Please note that all values here are machine-learned estimates of the indicated method's results, not actual calculations or measurements. Some random noise has been added.

Our estimated HSE06 estimate of the association energy (neutral pair from neutral constituents, positive = bound) for a pair made of a S-on-O substitution and an interstitial Co atom in A-La2O3 is 0.54 eV.
Checked the estimated HSE06 binding energy (neutral pair from neutral constituents, positive if bound) for the beryllium–copper complex (Be_Si–Cu_i) in zinc blende Si0.5Ge0.5 (ordered arrangement of the alloy atoms) and got about 1.43 eV.
Based on estimated HSE06, the binding energy (positive if they attract) (between neutral defects) for the Ru<sub>i</sub>–Al<sub>Si</sub> center in zinc blende Si<sub>0.5</sub>Ge<sub>0.5</sub> (F-43m, alloy in an ordered configuration) is estimated at about 1.6 eV.
Result for an interstitial H atom at the junction of W and Si(111) (remark: an idealized interface), estimated r2SCAN level, interface segregation energy (lowest-energy interface site minus semiconductor bulk site): -1.18 eV.
The estimated r2SCAN result for the bulk-to-interface segregation energy of one H atom in an interstitial position sitting between the HfSn (relaxed from COD 2310242) film and the Ge(001) surface (remark: an idealized interface) is -1.89 eV.
If you need the defect-defect binding energy for Ni occupying one W site as a nearest neighbour of an extra Co atom on the monolayer in 1L-WS2 (remark: all defects neutral), estimated HSE06 gives about 3.45 eV.
The estimated HSE06 value of the pairing energy for neutral pair from neutral constituents (positive means attraction) for a Si–W defect pair (SiO–WBe) in bromellite (beryllium oxide) is 5.7 eV.
Estimated HSE06 | Fe on In's site next to S on P's site in zinc-blende InP (F-43m) | binding energy (positive if bound) for neutral defects | about -0.08 eV
In the case of the CaGe/Si(001) interface with one Zn atom in place of a host Si atom (remark: an idealized interface), the segregation energy (final minus initial energy as the dopant leaves the semiconductor interior for the best interface site) from estimated r2SCAN is -1.29 eV.
The short answer is that the estimated HSE06 binding energy Eb (neutral defects, positive means attraction) for a zirconium–ruthenium defect pair (Zr_i–Ru_Ge) in diamond-cubic Ge is 2.2 eV.
With estimated r2SCAN, the work of adhesion (energy per area to part the interface into relaxed surfaces, leaving the impurity where the energy is lower) for the Pb(001)/Ta-ended aluminium diboride-structured TaB2(0001) stack with 4.0 atoms of Cr per square nanometre between the layers (remark: not checked against measurements) is about 2.2 J/m^2.
